ML estimates for known or invented materials

Q: What does ML-r2SCAN+rVV10 give for the (010) AcLaO2S surface [Cmcm, no. 63]?
A: The valence band maximum below the vacuum level is 5.72 eV.

Task: estimate the ML-r2SCAN+rVV10 result for the (11-20) ordered In0.5Sc0.5N surface [P3m1, no. 156].
Answer: valence band maximum below the vacuum level 4.65 eV

Task: estimate the ML-r2SCAN+rVV10 result for the (021) surface of Cd2In6Sn2SbP9 [C2].
Answer: valence band maximum below the vacuum level 5.18 eV

Task: estimate the ML-r2SCAN meta-GGA result for the (0001) surface of Li2MgHf2N4 [R-3m].
Answer: valence band maximum below the vacuum level 2.22 eV

Task: estimate the ML-r2SCAN+rVV10 result for the (210) surface of K2MoS4 [Pnma].
Answer: valence band maximum below the vacuum level 5.65 eV

Q: What does ML-r2SCAN meta-GGA give for the (010) AlCa2N4Ta surface [Pc, no. 7]?
A: The valence band maximum below the vacuum level is 3.59 eV.

Task: estimate the ML-r2SCAN meta-GGA result for the (100) surface of La2(CN2)3 [C2/m].
Answer: valence band maximum below the vacuum level 5.40 eV

Task: estimate the ML-r2SCAN+rVV10 result for the (100) GeS3Sn surface [P2_1/c, no. 14].
Answer: valence band maximum below the vacuum level 5.70 eV

Q: What does ML-r2SCAN meta-GGA give for the (112) BaClF5 surface [I4/mcm, no. 140]?
A: The valence band maximum below the vacuum level is 7.45 eV.

Task: estimate the ML-r2SCAN meta-GGA result for the (110) surface of Tl2TiO3 [Cmcm].
Answer: valence band maximum below the vacuum level 5.19 eV

Task: estimate the ML-r2SCAN+rVV10 result for the (10-1) CrIn34Mg4N40Sn surface [Pm, no. 6].
Answer: valence band maximum below the vacuum level 5.10 eV

Task: estimate the ML-r2SCAN meta-GGA result for the (010) BeS2Zn surface [Pna2_1, no. 33].
Answer: valence band maximum below the vacuum level 6.60 eV